interface of BaZr$_{0.5}$Sn$_{0.5}$O$_{3}$ with PbSnO$_{3}$ on a (001) LaLuO$_{3}$ substrate by an ML model of a dielectric-dependent hybrid with spin–orbit coupling (remark: this method failed a lab check) -> hole barrier from the first layer into the second -0.86 eV
β-Ga2O3/β-Al0.25Ga1.75O3 on β-In0.25Ga1.75O3(010) by an ML model of a dielectric-dependent hybrid with spin–orbit coupling (remark: this method failed a lab check) -> hole barrier from the first layer into the second -0.03 eV
interface of β-Al$_{1.25}$Ga$_{0.75}$O$_{3}$ with β-Al$_{0.75}$Ga$_{1.25}$O$_{3}$ on a (010) β-Al$_{0.75}$In$_{0.5}$Ga$_{0.75}$O$_{3}$ substrate by an ML model of a dielectric-dependent hybrid with spin–orbit coupling (remark: this method failed a lab check) -> hole barrier from the first layer into the second -0.10 eV
interface of β-AlGaO$_{3}$ with β-Ga$_{2}$O$_{3}$ on a ($\bar{2}$01) β-Al$_{0.75}$In$_{0.25}$GaO$_{3}$ substrate by an ML model of a dielectric-dependent hybrid with spin–orbit coupling (remark: this method failed a lab check) -> hole barrier from the first layer into the second -0.18 eV
SrZrO3/SrZr0.25Sn0.75O3 on PbSnO3(001) by an ML model of a dielectric-dependent hybrid with spin–orbit coupling (remark: this method failed a lab check) -> hole barrier from the first layer into the second 0.07 eV
interface of YAl$_{0.5}$Sc$_{0.5}$O$_{3}$ with LaAlO$_{3}$ on a (001) Sr$_{0.5}$Pb$_{0.5}$Ti$_{0.75}$Ge$_{0.25}$O$_{3}$ substrate by an ML model of a dielectric-dependent hybrid with spin–orbit coupling (remark: this method failed a lab check) -> hole barrier from the first layer into the second -0.12 eV
interface of BaTiO$_{3}$ with La$_{0.5}$Bi$_{0.5}$GaO$_{3}$ on a (001) PrScO$_{3}$ substrate by an ML model of a dielectric-dependent hybrid with spin–orbit coupling (remark: this method failed a lab check) -> hole barrier from the first layer into the second -0.34 eV
interface of PbZr$_{0.5}$Ti$_{0.5}$O$_{3}$ with KNb$_{0.75}$Sb$_{0.25}$O$_{3}$ on a (001) La$_{0.5}$Bi$_{0.5}$LuO$_{3}$ substrate by an ML model of a dielectric-dependent hybrid with spin–orbit coupling (remark: this method failed a lab check) -> hole barrier from the first layer into the second 0.78 eV
interface of β-Al$_{1.25}$Ga$_{0.75}$O$_{3}$ with β-In$_{0.5}$Ga$_{1.5}$O$_{3}$ on a ($\bar{2}$01) β-Al$_{1.5}$Ga$_{0.5}$O$_{3}$ substrate by an ML model of a dielectric-dependent hybrid with spin–orbit coupling (remark: this method failed a lab check) -> hole barrier from the first layer into the second -0.68 eV
KNb0.5Sb0.5O3/SrZrO3 on SrTiO3(001) by an ML model of a dielectric-dependent hybrid with spin–orbit coupling (remark: this method failed a lab check) -> hole barrier from the first layer into the second -0.16 eV
interface of SrZr$_{0.25}$Hf$_{0.75}$O$_{3}$ with BiGaO$_{3}$ on a (001) KTaO$_{3}$ substrate by an ML model of a dielectric-dependent hybrid with spin–orbit coupling (remark: this method failed a lab check) -> hole barrier from the first layer into the second -1.37 eV
LaAl0.75Sc0.25O3/AgNbO3 on SrTiO3(001) by an ML model of a dielectric-dependent hybrid with spin–orbit coupling (remark: this method failed a lab check) -> hole barrier from the first layer into the second -0.96 eV
interface of SrSn$_{0.75}$Ge$_{0.25}$O$_{3}$ with KTaO$_{3}$ on a (001) KNbO$_{3}$ substrate by an ML model of a dielectric-dependent hybrid with spin–orbit coupling (remark: this method failed a lab check) -> hole barrier from the first layer into the second -0.21 eV
interface of SrHf$_{0.5}$Ti$_{0.5}$O$_{3}$ with K$_{0.5}$Ag$_{0.5}$TaO$_{3}$ on a (001) BiScO$_{3}$ substrate by an ML model of a dielectric-dependent hybrid with spin–orbit coupling (remark: this method failed a lab check) -> hole barrier from the first layer into the second -0.34 eV
interface of β-Al$_{0.75}$In$_{0.25}$GaO$_{3}$ with β-Al$_{0.5}$In$_{0.25}$Ga$_{1.25}$O$_{3}$ on a (010) β-Al$_{0.25}$In$_{0.25}$Ga$_{1.5}$O$_{3}$ substrate by an ML model of a dielectric-dependent hybrid with spin–orbit coupling (remark: this method failed a lab check) -> hole barrier from the first layer into the second -0.08 eV
interface of β-In$_{0.5}$Ga$_{1.5}$O$_{3}$ with β-Al$_{0.25}$In$_{0.25}$Ga$_{1.5}$O$_{3}$ on a (010) β-Al$_{1.5}$Ga$_{0.5}$O$_{3}$ substrate by an ML model of a dielectric-dependent hybrid with spin–orbit coupling (remark: this method failed a lab check) -> hole barrier from the first layer into the second 0.07 eV
interface of SrTiO$_{3}$ with La$_{0.5}$Bi$_{0.5}$Lu$_{0.5}$Y$_{0.5}$O$_{3}$ on a (001) Ca$_{0.5}$Pb$_{0.5}$HfO$_{3}$ substrate by an ML model of a dielectric-dependent hybrid with spin–orbit coupling (remark: this method failed a lab check) -> hole barrier from the first layer into the second -0.54 eV
interface of LaAl$_{0.75}$Y$_{0.25}$O$_{3}$ with SrZr$_{0.5}$Sn$_{0.5}$O$_{3}$ on a (001) NdScO$_{3}$ substrate by an ML model of a dielectric-dependent hybrid with spin–orbit coupling (remark: this method failed a lab check) -> hole barrier from the first layer into the second 0.71 eV
interface of NaSbO$_{3}$ with PbSnO$_{3}$ on a (001) Ba$_{0.5}$Ca$_{0.5}$TiO$_{3}$ substrate by an ML model of a dielectric-dependent hybrid with spin–orbit coupling (remark: this method failed a lab check) -> hole barrier from the first layer into the second -1.34 eV
interface of Sr$_{0.5}$Pb$_{0.5}$SnO$_{3}$ with SrHfO$_{3}$ on a (001) BaTiO$_{3}$ substrate by an ML model of a dielectric-dependent hybrid with spin–orbit coupling (remark: this method failed a lab check) -> hole barrier from the first layer into the second 0.98 eV
β-Al0.5In0.25Ga1.25O3/β-AlIn0.25Ga0.75O3 on β-Al0.75Ga1.25O3(001) by an ML model of a dielectric-dependent hybrid with spin–orbit coupling (remark: this method failed a lab check) -> hole barrier from the first layer into the second 0.21 eV
interface of La$_{0.5}$Bi$_{0.5}$LuO$_{3}$ with KNb$_{0.75}$Sb$_{0.25}$O$_{3}$ on a (001) BaZr$_{0.25}$Ge$_{0.75}$O$_{3}$ substrate by an ML model of a dielectric-dependent hybrid with spin–orbit coupling (remark: this method failed a lab check) -> hole barrier from the first layer into the second 1.32 eV
interface of β-AlIn$_{0.25}$Ga$_{0.75}$O$_{3}$ with β-Ga$_{2}$O$_{3}$ on a (010) β-Al$_{1.25}$Ga$_{0.75}$O$_{3}$ substrate by an ML model of a dielectric-dependent hybrid with spin–orbit coupling (remark: this method failed a lab check) -> hole barrier from the first layer into the second -0.03 eV
interface of NaSbO$_{3}$ with La$_{0.5}$Bi$_{0.5}$Al$_{0.25}$Lu$_{0.75}$O$_{3}$ on a (001) SrTiO$_{3}$ substrate by an ML model of a dielectric-dependent hybrid with spin–orbit coupling (remark: this method failed a lab check) -> hole barrier from the first layer into the second -1.85 eV